Surrogate-model predictions

ML-r2SCAN+rVV10 predicts that a CaMg₂Bi₂(0001) [P3̄m1]/InSb(111)B [F4̄3m] stack has a work per unit area to separate the interface into two free surfaces of 1 J/m2.
ML-r2SCAN+rVV10 predicts that a Ru₅Si₃(010) [Pbam]/NiB(111) [Cmcm] stack has a work per unit area to separate the interface into two free surfaces of 3.54 J/m2.
ML-r2SCAN+rVV10 predicts that an AlTi₄N₃(0001) [P6₃/mmc]/AlSb(111)B [F4̄3m] stack (remark: this method failed a lab check: work of separation) has a work per unit area to separate the interface into two free surfaces of 3.38 J/m2.
ML-r2SCAN+rVV10 predicts that P63/mmc GaSe(0001) on Pnnm Bi2O2S(110) has a work per unit area to separate the interface into two free surfaces of 0.26 J/m2.
ML-r2SCAN+rVV10 gives Pbcn Rh2O3(010) on Fm-3m GeTe(110) a work per unit area to separate the interface into two free surfaces of 1.35 J/m2.
ML-r2SCAN+rVV10 predicts that a Mn₃Ga(001) [I4/mmm]/LaCuO₃(011̄2) [R3̄c] stack has a work per unit area to separate the interface into two free surfaces of 5.64 J/m2.
ML-r2SCAN+rVV10 predicts that a Ni₅Ge₃(100) [C2]/ZrCoBi(110) [F4̄3m] stack (remark: this method failed a lab check: work of separation) has a work per unit area to separate the interface into two free surfaces of 2.83 J/m2.
ML-r2SCAN+rVV10 predicts that a Pm(0001) [P6₃/mmc]/LaSeF(0001) [P6₃/mmc] stack (remark: this method failed a lab check: work of separation) has a work per unit area to separate the interface into two free surfaces of 1.5 J/m2.
ML-r2SCAN+rVV10 gives F-43m CdS(100) on Pm-3m CsPbCl3(100) a work per unit area to separate the interface into two free surfaces of 0.73 J/m2.
ML-r2SCAN+rVV10 gives a RhSi(110) [P2₁3]/CoGe₂(201) [Cmce] stack a work per unit area to separate the interface into two free surfaces of 2.56 J/m2.
ML-r2SCAN+rVV10 gives a SrNbO₃(010) [Pnma]/InP(100) [F4̄3m] stack (remark: this method failed a lab check: work of separation) a work per unit area to separate the interface into two free surfaces of 1.68 J/m2.
ML-r2SCAN+rVV10 predicts that a Ti₂C(111) [Fd3̄m]/K₂UO₄(001) [I4/mmm] stack (remark: this method failed a lab check: work of separation) has a work per unit area to separate the interface into two free surfaces of 1.94 J/m2.